Please note that all values here are machine-learned estimates of the indicated method's results, not actual calculations or measurements. Some random noise has been added.

According to ML-predicted r²SCAN, the interfacial segregation energy for zinc at a site normally held by Si at the buried interface of NbGe2 (CrSi2 type)-covered Si(001) (remark: an idealized interface) equals about -1.9 eV.
Result for Sb(0001) bonded to AlN(11-20) (wurtzite structure) with 2.8 boron atoms per square nanometre in between (remark: this method failed its lab check), ML-predicted r2SCAN+rVV10 level, relaxed adhesion energy (work per area to split the interface, minimized over which surface keeps the impurity): 0.9 J m-2.
The sequential binding energy (energy with which the preformed neutral cluster holds one further neutral interstitial) obtained with ML-predicted HSE06 for one boron atom in an interstitial position trapped by a vacancy whose nearest neighbours include one P in diamond cubic Si (No. 227) is about 6.7 eV.
The ML-predicted HSE06 binding energy (positive if they attract) (between neutral defects) for the complex formed by an interstitial Ag atom and an interstitial vanadium atom in germanium is about 0.3 eV.
When Ga on the La site complexed with Br on the O site in A-lanthanum(III) oxide is treated with ML-predicted HSE06, the binding energy Eb for neutral defects (> 0 is attractive) is 1.0 eV.
For an extra copper atom between lattice sites held at the vacancy-dopant cluster Be2V in Ge (remark: all defects neutral), ML-predicted HSE06 gives the incremental interstitial binding energy as about 2.5 eV.
Note that the ML-predicted HSE06 association energy (neutral pair from neutral constituents, > 0 is attractive) for the W–B complex (Wᵢ–B_C) in diamond (C) is 5.4 eV.
ML-predicted HSE06 | a defect pair of tungsten at the silicon position and an interstitial tantalum atom in zinc blende SiGe (modeled as an ordered alloy) | binding energy (positive if they attract) (between neutral defects) | about 2.33 eV
The ML-predicted HSE06 data give the association energy for neutral pair from neutral constituents (isolated defects minus complex) for a carbon-for-oxygen substitution adjacent to a sulfur-for-oxygen substitution in ZnO as 0.0 eV.
The ML-predicted HSE06 number for the neutral-pair binding energy of an added copper atom on top of the layer with one hydrogen atom in place of a host S atom as its nearest neighbour in monolayer WS2 is 1.5 eV.
